Estimates, from a fitted model

# ML-estimated total thermal conductivity [W/(m K)]; ML-estimated heat of formation [eV/atom]
triclinic H<sub>3</sub>I<sub>9</sub>NF<sub>9</sub> (P-1, #2): 0.71 -0.75
LaSbTeS<sub>2</sub>: 0.94 -1.26
Tb2PbO5: 2.61 -2.83
BaAg<sub>2</sub>IrS<sub>4</sub>: 0.69 -0.82
Na<sub>3</sub>Pr<sub>2</sub>La<sub>3</sub>O<sub>9</sub>: 1.44 -3.15
KBeBi: 6.3 -0.22
hexagonal TmPtSb<sub>0.9</sub>P<sub>0.1</sub> (P6<sub>3</sub>/mmc, #194): 1.83 -1.24
Ag<sub>5</sub>RbTe<sub>3</sub>: 0.193 -0.34
Ta<sub>2</sub>PtS<sub>6</sub>: 14.9 -0.92
Ga2BiSb: 7.5 -0.13
SrSb<sub>2</sub>: 1.25 -0.70
TlYTe0.75Se1.25: 0.98 -1.39
Ba<sub>4</sub>Zr<sub>3</sub>Se<sub>10</sub>: 0.68 -1.91
Rb<sub>3</sub>Eu<sub>2</sub>I<sub>6</sub>Cl<sub>3</sub>: 0.70 -1.84
AgYS<sub>2</sub>: 1.17 -1.57
In<sub>3</sub>RuP<sub>4</sub>: 7.6 -0.34